# Surrogate-model predictions

Formula & Space group & Functional & Remark & Result \\
\hline
amorphous silicon aluminum magnesium oxide (Al/(Si+Al+Mg) = 0.35, Mg/(Si+Al+Mg) = 0.18) & - & an ML model of a learned potential & - & specific mass 2.53 g/cm³ \\
Mo4Pt4Rh5 & I4mm & ML-r2SCAN meta-GGA & - & ħω_p 4.53 eV \\
amorphous hafnium tantalum strontium zirconium oxide (Ta/(Hf+Ta+Sr+Zr) = 0.35, Sr/(Hf+Ta+Sr+Zr) = 0.15, Zr/(Hf+Ta+Sr+Zr) = 0.04) & - & ML-r²SCAN+rVV10 & a learned potential made the glass & gravimetric density 8.00 g/cm³ \\
CoAl(110) [Pm-3m]/PbI$_{2}$(0001) [P6$_{3}$mc] [4H polytype] & - & ML-r²SCAN+rVV10 with HSE06 band edges & this method failed a lab check & n-type Schottky barrier height 0.02 eV \\